Estimated by a model fitted to DFT

Within ML-predicted r2SCAN+rVV10, Pt3Sn(111) on YSi(010) (CrB structure) (remark: this method has passed no lab check, and failed one on pairs that react) is found to have a work of separation of 2.9 J/m².

Within ML-predicted r2SCAN+rVV10, a hexagonal PtSb(10-10)/orthorhombic GdScO3(100) junction (remark: this method failed a lab check: work of separation) is found to have a work of separation of 0.7 J/m².

Within ML-predicted r2SCAN+rVV10, a hexagonal ScTe(10-10)/monoclinic AlNbO4(001) junction (remark: this method failed a lab check: work of separation) is found to have a work of separation of 0.2 J/m².

Within ML-predicted r2SCAN+rVV10, a hexagonal MgB2(10-10)/monoclinic CaAl4O7(100) junction (remark: this method failed a lab check: work of separation) is found to have a work of separation of 1.4 J/m².

Within ML-predicted r2SCAN+rVV10, a hexagonal Ti2InN(10-10)/orthorhombic W2C(101) junction is found to have a work of separation of 2.6 J/m².

Within ML-predicted r2SCAN+rVV10, a tetragonal Ni3P(100)/tetragonal Ca4As2O(001) junction (remark: this method failed a lab check: work of separation) is found to have a work of separation of 1.8 J/m².

an orthorhombic OsP2(010)/HfO2(210) [Pca2_1] junction was studied in ML-predicted r2SCAN+rVV10, where its work of separation equals 1.3 J/m².

Within ML-predicted r2SCAN+rVV10, an orthorhombic NbB(111)/cubic Pd(111) junction is found to have a work of separation of 4.6 J/m².

Within ML-predicted r2SCAN+rVV10, an orthorhombic FeAs2(101)/monoclinic Ga2O3(100) junction is found to have a work of separation of 0.8 J/m².

Within ML-predicted r2SCAN+rVV10, an orthorhombic HfSi2(010)/cubic Lu2O3(100) junction (remark: this method failed a lab check: work of separation) is found to have a work of separation of 1.6 J/m².

Within ML-predicted r2SCAN+rVV10, an orthorhombic Sc2S3(001)/orthorhombic NaAlF4(010) junction is found to have a work of separation of 0.5 J/m².

a tetragonal FePt(001)/hexagonal Sm(0001) junction was studied in ML-predicted r2SCAN+rVV10, where its work of separation equals 4 J/m².

Within ML-predicted r2SCAN+rVV10, Fm-3m Pt(111) on Fm-3m Ag(100) is found to have a work of separation of 3.1 J/m².

Within ML-predicted r2SCAN+rVV10, an orthorhombic BaCeO3(001)/tetragonal CdSnAs2(110) junction is found to have a work of separation of 1.2 J/m².

a tetragonal CoSn2(110)/rhombohedral RbLuS2(10-14) junction was studied in ML-predicted r2SCAN+rVV10 (remark: this method failed a lab check: work of separation), where its work of separation equals 0.6 J/m².

Within ML-predicted r2SCAN+rVV10, a cubic TmIn3(100)/hexagonal Tb(0001) junction is found to have a work of separation of 2.5 J/m².

an orthorhombic MoGe2(100)/hexagonal ScTe(10-10) junction was studied in ML-predicted r2SCAN+rVV10, where its work of separation equals 1.1 J/m².

a hexagonal Zr(10-10)/orthorhombic GdGaO3(110) junction was studied in ML-predicted r2SCAN+rVV10 (remark: this method failed a lab check: work of separation), where its work of separation equals 3 J/m².

a cubic PrH2(111)/hexagonal Ti2AlC(0001) junction was studied in ML-predicted r2SCAN+rVV10, where its work of separation equals 2.3 J/m².

a rhombohedral NaTlO2(10-14)/cubic BeS(100) junction was studied in ML-predicted r2SCAN+rVV10, where its work of separation equals 1.7 J/m².

a cubic AuZn(100)/tetragonal Nb5Se4(100) junction was studied in ML-predicted r2SCAN+rVV10, where its work of separation equals 0.9 J/m².

a cubic YPt2(110)/TaN(10-11) [P-62m] junction was studied in ML-predicted r2SCAN+rVV10, where its work of separation equals 3 J/m².

Within ML-predicted r2SCAN+rVV10, an orthorhombic BiGaO3(001)/orthorhombic GdGaO3(100) junction is found to have a work of separation of 1.8 J/m².

Within ML-predicted r2SCAN+rVV10, a hexagonal SrIn2P2(10-10)/rhombohedral RbHoS2(10-14) junction is found to have a work of separation of 0.6 J/m².

Within ML-predicted r2SCAN+rVV10, a cubic LuIr2(111)/orthorhombic W2C(010) junction is found to have a work of separation of 4.9 J/m².

Within ML-predicted r2SCAN+rVV10, Pb(001)/zabuyelite-type Li2CO3(001) (remark: this method failed a lab check: a work of adhesion's change between two substrates) is found to have a work of separation of 0.3 J/m².

Within ML-predicted r2SCAN+rVV10, R-3m RbPrSe2(10-11) on R-3c AlF3(11-20) is found to have a work of separation of 0.7 J/m².

a tetragonal V8N(110)/cubic NdSe(100) junction was studied in ML-predicted r2SCAN+rVV10, where its work of separation equals 2.4 J/m².

a cubic LiGa(110)/orthorhombic ZnCl2(010) junction was studied in ML-predicted r2SCAN+rVV10 (remark: this method failed a lab check: work of separation), where its work of separation equals 1 J/m².

Within ML-predicted r2SCAN+rVV10, CoAl(110)/rock salt-type NaCl(110) (remark: this method failed a lab check: a work of adhesion's change between two substrates) is found to have a work of separation of 0.5 J/m².

Within ML-predicted r2SCAN+rVV10, F-43m LiZnN(100) on Ibam Ba2ZnAs2(010) is found to have a work of separation of 1.3 J/m².

a cubic Li(100)/tetragonal SrHBr(001) junction was studied in ML-predicted r2SCAN+rVV10 (remark: this method failed a lab check: work of separation), where its work of separation equals 0.3 J/m².